NaNb$_3$O$_8$ [Cm] by ML-DFT (r2SCAN) => largest shear d 39 pC/N
Bi$_2$O$_9$PbV$_2$ [Cmc2$_1$] by ML-DFT (r2SCAN) => largest shear d 78 pC/N
Rb12B24Br3ClO40 [R3m] by ML-DFT (r2SCAN) => largest shear d 7.3 pC/N
BrClO$_2$TmY [P3m1] by ML-DFT (r2SCAN) => largest shear d 5.1 pC/N
BiIn$_2$O$_6$Sc [R3] by ML-DFT (r2SCAN) => largest shear d 15.8 pC/N
CsNiRhF6 [P312] by ML-r2SCAN+U and HSE06 => largest shear d 3.11 pC/N
LiInP2O7 [P21] by ML-r2SCAN+U and HSE06 => largest shear d 3.9 pC/N